According to ML-r2SCAN, amorphous Hf61B24Y15 oxynitride with 7% N (remark: a learned potential made the glass) has a static dielectric constant of 16.3. According to ML-r2SCAN, amorphous C51Zr35B14 at 2.649 g/cm³ (remark: a learned potential made the glass) has a static dielectric constant of 17.2. At the ML-r2SCAN level, InHfTaO$_x$ glass (In:Hf:Ta = 63:23:14) (remark: a learned potential made the glass) shows a static dielectric constant of 18.0. According to ML-r2SCAN, amorphous Si43H42N15 at 2.211 g/cm³ (remark: a learned potential made the glass) has a static dielectric constant of 9.5.